tetragonal Cu2ZnSiTe4(110)/B1 KI(110) interface, coincidence cell 3 | ML-r2SCAN+rVV10 (remark: this method failed a lab check) | work of separation per unit area 0.31 J/m²
α-W(100)/tetragonal Cu2CdSnS4(001) interface | ML-r2SCAN+rVV10 (remark: this method failed a lab check) | work of separation per unit area 3.44 J/m²
fcc Cu(110)/cubic CuCl(110) interface | ML-r2SCAN+rVV10 (remark: this method failed a lab check) | work of separation per unit area 1.36 J/m²
cubic LaZn(110)/cubic CuI(110) interface | ML-r2SCAN+rVV10 (remark: this method failed a lab check) | work of separation per unit area 1.38 J/m²
α-Ta(111)/orthorhombic CaAg(010) interface | ML-r2SCAN+rVV10 (remark: this method failed a lab check) | work of separation per unit area 2.17 J/m²
cubic Ir(111)/monoclinic Ga2O3(100) interface | ML-r2SCAN+rVV10 (remark: this method failed a lab check) | work of separation per unit area 1.16 J/m²
cubic YH2(111)/orthorhombic PtGe2(101) interface | ML-r2SCAN+rVV10 (remark: this method failed a lab check) | work of separation per unit area 2.06 J/m²
B2 TiTc(100)/tetragonal Ni3P(110) interface | ML-r2SCAN+rVV10 (remark: this method failed a lab check) | work of separation per unit area 4.41 J/m²